Surrogate-model predictions

We ran ML-r2SCAN on Ti3CrC2 (R3m) and found that its bulk modulus under hydrostatic loading is 158 GPa.
When Mn4In10Te5Rh6Se15 (Pna21) is calculated with ML-r2SCAN+rVV10, the magnetic moment is 0.000 Bohr magnetons per atom.
When Ag2SrAs2O6 (R-3m) is calculated with ML-HSE06, the predicted minimum direct band gap is 3.60 eV.
When MnGa6Os (P4/mmm) is calculated with ML-r2SCAN, the universal anisotropy factor A_U is 0.65.
When Tm2Sc2Ga2SnIr2 (P-4) is calculated with ML-r2SCAN (remark: 4f moments left out), the magnetic moment is 0.000 Bohr magnetons per atom.
When CaRu2O6 (P63/mcm) is calculated with ML-r2SCAN, the mean-field ordering temperature is 757 K.
We ran ML-r2SCAN+rVV10 shifted to the HSE06 gap on Rb4Cu2SbAs (Amm2) and found that its n_c(589 nm) is 3.26.
When Zr3Ta3Mn3O13 (Cmmm) is calculated with ML-r2SCAN, the energy separation ΔE to the next valence band is 0.172 eV.
When Pu7AsSe5 (Cmcm) is calculated with ML-r2SCAN, the elastic tensor component C66 is 38.6 GPa.
When LaY2GaO6 (P1) is calculated with ML-r2SCAN, the mean polar LO phonon energy is 65.3 meV.
When Pr16Y8Ga5Co6 (Cmmm) is calculated with ML-r2SCAN, the crystal binding energy relative to isolated atoms is 4.21 eV/atom.
We ran ML-r2SCAN+rVV10 on R-3 CaPdF6(01-12) on Pnnm CaCl2(010) and found that its shortest interatomic distance across the interface is 2.24 Å.
When Mn2MgGe (F-43m) is calculated with ML-r2SCAN, the logarithmic derivative of the magnetic moment with respect to volume is 0.74.
When Si0.75Ge0.25/Si0.375Ge0.625 on GaAs(110) is calculated with ML-HSE06 with spin–orbit coupling, the predicted bandgap of Si0.375Ge0.625 is 0.91 eV.
When La2Ag3Si5 (Ibam) is calculated with ML-r2SCAN, the lowest volume plasmon energy E_p is 14.0 eV.
We ran ML-r2SCAN+rVV10 on PbIn2Se2S2 (Cccm) and found that its conduction-band density-of-states effective mass is 0.97 m₀.